In place of calculations or measurements, all entries below give a machine-learned model's estimate of what the named method would yield. Some random noise has been added.

As for the interface between Ta (110) and MoSi-ended Mo3Si (001) containing a sheet density of 9.5e14 Cl atoms per cm² (remark: this method has passed no lab check, and failed one on pairs that react), the relaxed film-substrate work of separation with estimated r2SCAN+rVV10 comes out at 0.6 J/m2.
Applied to a cluster of two Sn substituted next to a vacancy in diamond-cubic germanium with a single Pt interstitial attached (remark: all defects neutral), estimated HSE06 hybrid DFT gives the interstitial-to-cluster binding energy as 3.3 eV.
Estimated HSE06 hybrid DFT predicts the association energy for neutral defects (positive if bound) for a pair made of interstitial Li and interstitial Na in diamond-cubic Ge to be 1.1 eV.
Note on OsO2 (110) covered first with 0.56 ML of P and then with Au (001) (remark: this method has passed no lab check, and failed one on pairs that react): relaxed work of separation with estimated r2SCAN+rVV10 is about 1.9 J/m2.
The estimated r2SCAN meta-GGA data give the separation energy per unit area (after relaxation, impurity kept on the side that minimizes the energy) for Re (0001) on MoO2 (-101) with F at a coverage of 0.15 ML trapped beneath the film (remark: not checked against measurements) as 1.8 J/m2.
[estimated HSE06 hybrid DFT] The binding energy (positive if they attract) (between neutral defects) for F on O's site next to interstitial Fe in rutile SnO2 (P42/mnm) is about -0.4 eV.
The table lists the estimated r2SCAN+rVV10 relaxed film-substrate work of separation for an interface holding Cl at 0.38 monolayer coverage between Ni (001) and rock salt-structured TaN (001) (remark: this method has passed no lab check, and failed one on pairs that react) as about 0.7 J/m2.
Result for a pair made of a Re atom occupying a Si lattice site and a Cr atom occupying a Ge lattice site in zinc-blende Si0.5Ge0.5 (an ordered alloy), estimated HSE06 hybrid DFT level, binding energy E_b (> 0 is attractive) for neutral defects: 1.62 eV.
With the estimated r2SCAN meta-GGA functional, the relaxed interfacial work of separation for Cu (111) deposited over a sheet density of 7.7e14 S atoms per cm² on ε-TaN-structured TaN (11-20) (remark: not checked against measurements) works out to 0.03 J/m2.
Based on estimated r2SCAN meta-GGA, the work of separation for V-ended V2AlC (0001) covered first with N at 7.0 atoms per nm² and then with Sn (100) (remark: not checked against measurements) is estimated at about 1.02 J/m2.
